K$_2$RbEuGeS$_5$ (Pm, #6), T/K = 300 by ML-DFT (r2SCAN) -> median phonon MFP for thermal transport 14.3 nm
TePdO$_4$ (Cc, #9) by ML-DFT (r2SCAN) -> C66 62.1 GPa
MgSc$_4$Co$_5$ intermetallic (P4/mmm, #123) by ML-DFT (r2SCAN) -> ε$_2$^inter(2 eV) 18.0
Na6HfAg3Ge2F21 (P63/mmc) by ML-DFT (r2SCAN) -> density of states effective mass for electrons 0.66 mₑ
lanthanum platinum zinc phosphide (La$_2$Pt$_3$ZnP$_4$) (P-4m2, #115) by ML-DFT (r2SCAN) -> ε$_2$^inter(0.5 eV) 50
AgCu$_4$Ni$_2$ intermetallic (I4/mmm, #139) by ML-DFT (r2SCAN) -> N(E$_F$) 0.469 per eV per atom
Ba$_3$Al$_4$Zn$_2$Hg$_2$Se$_{13}$ (P-4, #81) by ML-r²SCAN+rVV10 -> crystallographic density D$_x$ 5.32 g/cm³
Cr3B7O13F (F-43c) by ML-r²SCAN+U shifted to the HSE06 gap -> index of refraction at 589 nm 1.71
silver hafnium fluoride (Ag$_3$HfF$_7$) (Cm, #8), point defect S$_\text{F}$ by ML-r²SCAN with HSE06 band edges (remark: further charges may be stable) -> donor ionization energy (+/0) 2.20 eV
Y6PSe5 (C2/m) by ML-r²SCAN+rVV10 -> ε$_2$^inter(1.25 eV) 10.1
magnesium palladium telluride (MgPd$_2$Te) (Fm-3m, #225) by ML-DFT (r2SCAN) -> absorption cross section per particle volume (C$_{abs}$/V) for a small sphere immersed in water, 400 to 700 nm 15.0 μm²/μm³
potassium cesium bromide (KCs$_5$Br$_6$) (C2/m, #12) by ML-r²SCAN shifted to the HSE06 gap -> Abbe value 38.2